Estimated by a model fitted to DFT

Calculations on the Pd2Si(11-21) (P-62m)/LuMg(110) (Pm-3m) interface with ML-r²SCAN+rVV10 yield a work per unit area to separate the interface into two free surfaces of 3.12 J/m^2.